LiTaWN4 in P-1 | ML-r2SCAN | polaron-renormalized hole effective mass 1.85 m_0
Pr₂O₂Se in P-3m1 | ML-r2SCAN | polaron-renormalized hole effective mass 1.59 m_0
MoW2Se2O4 in P3m1 | ML-r²SCAN+rVV10 and r²SCAN | polaron-renormalized hole effective mass 0.99 m_0
Fr₉Na₃H₂₄Rh₄ in C222₁ | ML-r²SCAN+rVV10 and r²SCAN | polaron-renormalized hole effective mass 18.0 m_0
Tl2Cu2GeS4 in P2/c | ML-r2SCAN | polaron-renormalized hole effective mass 2.38 m_0
AlSc₇N₈ in Cm | ML-r2SCAN | polaron-renormalized hole effective mass 0.88 m_0
AlAsS₄ in P222 | ML-r²SCAN+rVV10 and r²SCAN | polaron-renormalized hole effective mass 1.86 m_0
ZnBeTe₂ in Pmc2₁ | ML-r2SCAN | polaron-renormalized hole effective mass 0.42 m_0
BiLaS₃ in P2₁/m | ML-r²SCAN+rVV10 and r²SCAN | polaron-renormalized hole effective mass 1.08 m_0
Sr₁₂Mg₃P₂O₂₀ in C2 | ML-r2SCAN | polaron-renormalized hole effective mass 13.6 m_0
Bi₃CuSnS₇ in P6₃ | ML-r2SCAN | polaron-renormalized hole effective mass 1.58 m_0
CuPd3I6Cl2 in C2/c | ML-r²SCAN+rVV10 and r²SCAN | polaron-renormalized hole effective mass 1.65 m_0
Ra₂Ta₂O₇ in C2/m | ML-r2SCAN | polaron-renormalized hole effective mass 7.8 m_0
CsKSb in R-3m | ML-r2SCAN | polaron-renormalized hole effective mass 3.32 m_0
Ca₄HfTi₃O₁₂ in P1 | ML-r2SCAN | polaron-renormalized hole effective mass 6.5 m_0
Al₃CdP₅ in Pna2₁ | ML-r2SCAN | polaron-renormalized hole effective mass 0.83 m_0
CoGaP₂ in I-42d | ML-r2SCAN | polaron-renormalized hole effective mass 0.44 m_0
Cs₄Na₉SnI₁₀Cl₇ in Cm | ML-r2SCAN | polaron-renormalized hole effective mass 5.8 m_0
Tl₅Se₂Cl in I4/mcm | ML-r²SCAN+rVV10 and r²SCAN | polaron-renormalized hole effective mass 0.301 m_0
MgSc₂O₄ in Fd-3m | ML-r2SCAN | polaron-renormalized hole effective mass 5.7 m_0
BaPdSe in P2₁3 | ML-r2SCAN | polaron-renormalized hole effective mass 1.11 m_0
Sr3CrRhO6 in P-1 | ML-r2SCAN | polaron-renormalized hole effective mass 7.5 m_0
Gd₆Se₂SO₆ in P-3m1 | ML-r2SCAN | polaron-renormalized hole effective mass 1.92 m_0
Li₆AlTl₂Sb₂As₃ in Cc | ML-r²SCAN+rVV10 and r²SCAN | polaron-renormalized hole effective mass 0.46 m_0